Output of a DFT surrogate for possibly hypothetical materials.

We ran ML-HSE06 on cubic potassium hexafluoroaluminate and found that its estimated band gap is 8.86 eV.

When gallium rhodium oxide (Ga4Rh2O9) [P-3c1] is calculated with ML-HSE06, the estimated band gap is 3.54 eV.

When CdSiN2 [I-42d] is calculated with ML-GW (G₀W₀@r²SCAN), the estimated band gap is 3.24 eV.

We ran ML-HSE06 on CuIn7CrAc14Te9 [C2/m] and found that its estimated band gap is 0.00 eV.

We ran ML-HSE06 on K4Ac3Ag3Se2O6 [P-1] and found that its estimated band gap is 2.19 eV.

When S16H10F2Cl2 [P21/c] is calculated with ML-HSE06, the estimated band gap is 3.24 eV.

We ran ML-HSE06 on Ge3Cu7Se3 [P21] and found that its estimated band gap is 0.00 eV.

When Sr6Te5Se [C2/m] is calculated with ML-HSE06, the estimated band gap is 2.47 eV.

We ran ML-HSE06 on Y3AgGeS7 [P63] and found that its estimated band gap is 2.81 eV.

We ran ML-HSE06 on sodium aluminum iron oxide (NaAlFe2O5) [C2/c] and found that its estimated band gap is 3.37 eV.

We ran ML-HSE06 on calcium rhodium iron nitride (Ca2RhFeN) [I-4m2] and found that its estimated band gap is 0.00 eV.

We ran ML-HSE06 on MgWO3·3H2O [P212121] and found that its estimated band gap is 5.75 eV.

When BaNaAsTe3 [P-3] is calculated with ML-HSE06, the estimated band gap is 1.73 eV.

We ran ML-HSE06 on sodium barium germanide (NaBaGe) [Cmcm] and found that its estimated band gap is 0.00 eV.

We ran ML-HSE06 on C12H10N2PtS2 [C2/c] and found that its estimated band gap is 2.80 eV.

When C8H4F6O4Zn [P64] is calculated with ML-HSE06, the estimated band gap is 5.63 eV.

When barium manganese molybdenum oxide (Ba3Mn2MoO9) [P-3m1] is calculated with ML-HSE06, the estimated band gap is 0.11 eV.

When NaLiAl2Si2Te7 [I-4] is calculated with ML-DD-r²SCANH with spin-orbit coupling, the estimated band gap is 2.79 eV.

We ran ML-HSE06 on Mo6LaLiSe6S2 [P1] and found that its estimated band gap is 1.53 eV.

When Ba2AsO4F [P4/nmm] is calculated with ML-HSE06, the estimated band gap is 5.81 eV.

We ran ML-HSE06 on scandium aluminum carbide (ScAl3C3) [P63mc] and found that its estimated band gap is 0.89 eV.

When Bi2In4Se9 [P21/m] is calculated with ML-HSE06+D3, the estimated band gap is 1.67 eV.

When Sr2RhGaO5 [Cmc21] is calculated with ML-HSE06, the estimated band gap is 3.07 eV.

We ran ML-HSE06 on beryllium protactinium oxide (BePa2O6) [P-3m1] and found that its estimated band gap is 4.27 eV.